Crystal  Space group  Case  Method  Remark  Result
Ca₅Ag₃  I4/mcm  -  ML-r²SCAN  -  bulk modulus K 31.8 GPa
TiSi2  Pnma  (101) surface  ML-r²SCAN  -  electron work function 4.51 eV
Ge₃SbTe₆ (001) surface  P2₁/m  -  ML-r2SCAN+rVV10  -  specific surface energy 0.23 J/m2
Mn₂BeSiTe₄  I4̄2m  -  ML-r2SCAN+rVV10  -  hole effective mass 0.64 m_0
Lu₂C₂O₇  Fd3̄m  -  ML-r²SCAN  without LO-TO splitting  highest-frequency Γ mode without LO–TO splitting 1419 cm-1
interface of GaP₀.₄₃₇₅As₀.₅₆₂₅ with Al₀.₀₆₂₅Ga₀.₉₃₇₅As₀.₇₅P₀.₂₅ (substrate: GaAs(001))  -  -  ML-HSE06 with spin–orbit coupling  this method failed a lab check  CBM of Al₀.₀₆₂₅Ga₀.₉₃₇₅As₀.₇₅P₀.₂₅ relative to GaAs₀.₅₆₂₅P₀.₄₃₇₅ -0.09 eV
Ca₂PI (0001) [R3̄m]/CoCr₂O₄ (111) [Fd3̄m] heterointerface, fit 2  -  -  ML-r2SCAN+rVV10 with HSE06 band edges  -  VBM of Ca₂PI relative to CoCr₂O₄ 0.94 eV
La₂Ni₃In  P6₃/mmc  -  ML-r²SCAN  -  bulk modulus K 85 GPa
Ti₃Sn on top of a-ZrO₂, with 4.5 O/nm² at the interface  -  -  ML-r²SCAN  a learned potential made the glass  work of separation W_sep without relaxation 3.62 J/m2
amorphous aluminum tellurium tantalum oxide (Al₀.₆₈Te₀.₂Ta₀.₁₂O₁.₇₂)  -  -  ML-r²SCAN  a learned potential made the glass  low-frequency dielectric constant 11.3
interface of Zn₀.₈₇₅Hg₀.₁₂₅Te with Ga₀.₈₇₅In₀.₁₂₅Sb (substrate: ZnSe₀.₇₅Te₀.₂₅(110))  -  -  ML-HSE06 with spin–orbit coupling  this method failed a lab check  CBM of In₀.₁₂₅Ga₀.₈₇₅Sb relative to Hg₀.₁₂₅Zn₀.₈₇₅Te -0.44 eV
Cu₃Al₄  R3̄m  -  ML-r²SCAN  -  plasma frequency 6.78 eV